Estimates, from a fitted model

Each compound, then its ML-estimated CTE [10⁻⁶ K⁻¹]
Mg$_{0.8}$Cd$_{0.2}$Ag$_{0.95}$Sb: 20
LaN$_2$: 13
CuPd2InSe4: 8
Co$_2$O$_8$PSrV (R-3, #148): 10
Ge$_4$Hf$_2$MgYb$_2$: 12
Al$_4$C$_4$Sn: 7.6
TiTa4C5: 7.2